# Values estimated by a neural network for materials that may not exist (not simulated directly)

| Formula | Symmetry | System | Functional | Remark | Result |
|---|---|---|---|---|---|
| HgBi4Se7 | C2/m, No. 12 | - | ML-r2SCAN+rVV10 | - | heat of formation -0.38 eV per atom |
| amorphous Si43Ga57 | - | - | ML-DFT-r2SCAN | a learned potential made the glass | dielectric constant κ (static) 18.2 |
| AgInTeS4 | Imma | Te on S's site | ML-r2SCAN with HSE06 band edges | further charges may be stable | (0/1-) CTL above the VBM 1.16 eV |
| CoCaRaGeO6 | P-3m1, No. 164 | - | ML-DFT-HSE06 | - | estimated band gap 2.23 eV |